Output of a DFT surrogate (not first-principles results):

compound & symmetry & functional & remark & predicted band-gap energy (incl. SOC) [eV] \\
\hline
manganese cadmium molybdenum oxide (MnCdMoO6) & #6 & ML-r2SCAN+U & - & 1.84 \\
francium terbium sulfide (FrTbS2) & #166 & ML-HSE06 & 4f levels left out & 2.85 \\
Bi6Mg3S8Se4 & #166 & ML-r2SCAN+rVV10 & - & 0.36 \\
potassium praseodymium beryllium fluoride (K2Pr2BeF10) & #1 & ML-HSE06 & 4f levels left out & 9.03 \\
Y4Al3Ga3Ni3Ru5 & Pmmm & ML-r2SCAN & - & 0.00 \\
manganese nickel sulfide (MnNiS4) & #14 & ML-HSE06 & - & 1.08 \\
iron tungsten sulfide (Fe2WS4) & #121 & ML-r2SCAN & - & 0.41 \\
Ba-Sr-Zn compound Ba2SrZn2 & #127 & ML-r2SCAN & - & 0.00 \\